A fitted model's guesses for possibly hypothetical materials (not first-principles results):

- non-crystalline La0.56Si0.27Hf0.17OxNy (N/(N+O) = 0.86): ML-r2SCAN+rVV10 (remark: a learned potential made the glass) E-modulus 101 GPa
- non-crystalline Sn0.67Ba0.18Al0.15O1.745: ML-r2SCAN+rVV10 (remark: a learned potential made the glass) E-modulus 100 GPa
- non-crystalline Ge36S34Te30: ML-r2SCAN+rVV10 (remark: a learned potential made the glass) E-modulus 22 GPa
- non-crystalline Al0.37Hf0.36Si0.27OxNy (N/(N+O) = 0.08): ML-r2SCAN+rVV10 (remark: a learned potential made the glass) E-modulus 130 GPa
- non-crystalline TeOxNy (N/(N+O) = 0.05): ML-r2SCAN+rVV10 (remark: a learned potential made the glass) E-modulus 44 GPa
- non-crystalline As26Ge74: ML-r2SCAN+rVV10 (remark: a learned potential made the glass) E-modulus 63 GPa
- non-crystalline Bi0.72Nb0.2Ti0.08O1.74: ML-r2SCAN+rVV10 (remark: a learned potential made the glass) E-modulus 53 GPa
- amorphous Ta54Al46 oxide: ML-r2SCAN+rVV10 (remark: a learned potential made the glass) E-modulus 107 GPa
- non-crystalline Hf0.39Al0.4Ga0.21O1.695: ML-r2SCAN+rVV10 (remark: a learned potential made the glass) E-modulus 144 GPa
- non-crystalline Si0.39C0.26H0.22N0.13 (mass density 2.408 g cm⁻³): ML-r2SCAN+rVV10 (remark: a learned potential made the glass) E-modulus 178 GPa
- amorphous Hf72Nb21Sr7 oxide: ML-r2SCAN+rVV10 (remark: a learned potential made the glass) E-modulus 125 GPa
- non-crystalline Bi0.8Li0.2O1.3: ML-r2SCAN+rVV10 (remark: a learned potential made the glass) E-modulus 41 GPa
- non-crystalline Te0.58Zr0.27Zn0.08P0.07O1.955: ML-r2SCAN+rVV10 (remark: a learned potential made the glass) E-modulus 56 GPa
- non-crystalline W0.66Al0.27Bi0.07O2.49: ML-r2SCAN+rVV10 (remark: a learned potential made the glass) E-modulus 42 GPa
- non-crystalline Hf0.95Al0.05OxNy (N/(N+O) = 0.87): ML-r2SCAN+rVV10 (remark: a learned potential made the glass) E-modulus 177 GPa
- a-Al25Y28Zr47: ML-r²SCAN (remark: a learned potential made the glass; the modulus is about 15% above a fully relaxed glass's) E-modulus 69 GPa
- non-crystalline Al0.58Hf0.21La0.21OxNy (N/(N+O) = 0.48): ML-r2SCAN+rVV10 (remark: a learned potential made the glass) E-modulus 136 GPa
- amorphous Fe72B26Sc2: ML-r²SCAN (remark: a learned potential made the glass; the modulus is about 15% above a fully relaxed glass's) E-modulus 186 GPa
- non-crystalline Sb37Se60Te3: ML-r2SCAN+rVV10 (remark: a learned potential made the glass) E-modulus 20 GPa
- amorphous Hf51Si25Al24 oxide: ML-r2SCAN+rVV10 (remark: a learned potential made the glass) E-modulus 123 GPa
- non-crystalline Al57N34O9 (mass density 2.589 g cm⁻³): ML-r2SCAN+rVV10 (remark: a learned potential made the glass) E-modulus 242 GPa
- non-crystalline As20Ge5Te75: ML-r2SCAN+rVV10 (remark: a learned potential made the glass) E-modulus 19 GPa
- non-crystalline Te0.55Al0.37Ge0.08O1.815: ML-r2SCAN+rVV10 (remark: a learned potential made the glass) E-modulus 60 GPa
- non-crystalline Te0.69La0.31O1.845: ML-r2SCAN+rVV10 (remark: a learned potential made the glass) E-modulus 44 GPa
- amorphous Si76N24 oxide: ML-r2SCAN+rVV10 (remark: a learned potential made the glass) E-modulus 68 GPa
- non-crystalline As17Ge12Se71: ML-r2SCAN+rVV10 (remark: a learned potential made the glass) E-modulus 13 GPa
- amorphous Zr58Co33B9: ML-r²SCAN (remark: a learned potential made the glass; the modulus is about 15% above a fully relaxed glass's) E-modulus 87 GPa
- non-crystalline Si0.4Al0.36Y0.17B0.07O1.7: ML-r2SCAN+rVV10 (remark: a learned potential made the glass) E-modulus 90 GPa
- non-crystalline Zn0.63Hf0.22Ta0.15O1.445: ML-r2SCAN+rVV10 (remark: a learned potential made the glass) E-modulus 104 GPa
- amorphous Fe59Si30Lu11 oxide: ML-r2SCAN+rVV10 (remark: a learned potential made the glass) E-modulus 84 GPa
- a-C13Ca66Si21 (mass density 2.234 g cm⁻³): ML-r2SCAN+rVV10 (remark: a learned potential made the glass) E-modulus 38 GPa
- amorphous Ni89W11 oxide: ML-r2SCAN+rVV10 (remark: a learned potential made the glass) E-modulus 91 GPa